Estimates only: a machine-learned model predicted what each named method would give, and no value below is a calculation or measurement. Some random noise has been added.

Modelling Bi on As's site next to Na on Ga's site in zinc-blende GaAs (F-43m) with ML-estimated HSE06 hybrid DFT, one finds that the E<sub>b</sub> (neutral pair from neutral constituents, isolated defects minus complex) is 0.74 eV.
ML-estimated r2SCAN meta-GGA puts the best-site segregation energy (interface minus semiconductor interior) for Se on the Si sublattice at an interface site in the Ca/SiGe(110) stack (remark: an idealized interface) at -2.8 eV.
Within the ML-estimated r2SCAN meta-GGA approximation, the work of separation (relaxed separated slabs minus the joined interface, per unit area, with the impurity on its preferred side) for an interface holding 1.1e15 O atoms per square centimetre between Sn(100) and SiO2(111) (α-cristobalite type) (remark: not checked against measurements) takes the value 0.3 J/m2.
Note that the ML-estimated HSE06 hybrid DFT E$_b$ (neutral pair from neutral constituents, energy released on pairing) for the complex formed by As incorporated on the O sublattice and Sb incorporated on the O sublattice in zircon (O$_4$SiZr) is about 1.5 eV.
Our ML-estimated r2SCAN meta-GGA estimate of the minimum segregation energy (interface minus semiconductor interior, at the most favourable site) for one W atom in an interstitial position placed at the Zr5Ge3-on-Si(110) interface (remark: an idealized interface) is -1.9 eV.
The value we adopt for the ML-estimated HSE06 hybrid DFT binding energy (positive if they attract) (between neutral defects) of a nearest-neighbor B(Ge)–Ta(Ge) pair in Ge is 1.0 eV.
Modelling Al at a site normally held by Ge at the interface of YGe on Ge(100) (remark: an idealized interface) with ML-estimated r2SCAN meta-GGA, one finds that the solute segregation energy (energy with the dopant at its preferred interface site less that with it in the semiconductor) is -1.05 eV.
